Surrogate-model predictions

[estimated hybrid DFT (HSE06)] monoclinic hafnium oxide, substitutional P impurity at the O site adjacent to the O self-interstitial (P(O)–Oᵢ) (remark: shallow levels aren't counted): (+1/-1) CTL above the VBM = 3.51 eV